# Predictions of a model fitted to DFT for known or invented materials (not simulated directly)

[ML-HSE06] Cd2 Cr3 Mn3 O20 Ru2 (P-1): estimated band gap = 1.26 eV
[ML-r2SCAN] Sc3Ga12IrPt48 (P4/mmm): estimated band gap = 0.00 eV
[ML-r2SCAN+rVV10] Ca2YS3 (C2): shear modulus = 49 GPa
[ML-r2SCAN] (02-21) Cr3 Nb1 S8 surface (R-3m): work function = 5.88 eV
[ML-r2SCAN with HSE06 band edges] Zn on GaN(10-10) (remark: this method failed a lab check): electron barrier = 1.08 eV
[ML-r2SCAN] Ir3Mn deposited on HfO2 (remark: a learned potential made the glass): unrelaxed work of separation = 2.02 J/m²
[ML-r2SCAN] a-SiO2/a-HfO2 (oxide layer: 75% Sc + 25% Ge) (remark: a learned potential made the glass; this method failed a lab check; the HfO2 is largely crystalline): threshold shift = -0.119 V
[ML-r2SCAN+rVV10 and HSE06] F6 H6 O2 Ti1 (P41212): static dielectric constant = 6.22
[ML-r2SCAN+rVV10] Ni3S2(01-12)/cubic TaN(100) (remark: this method failed a lab check): work of separation = 2.27 J/m²
[ML-r2SCAN] Au(I) alloy at 550 K: free energy of segregation to grain boundaries = -0.71 eV
[ML-r2SCAN] F6 Pu1 Rb2 (Fm-3m): electronic permittivity = 2.15
[ML-HSE06 with spin–orbit coupling] Ge–Al0.125In0.875P heterointerface on GaAs(001) (remark: this method failed a lab check): hole barrier from the first layer into the second = 0.92 eV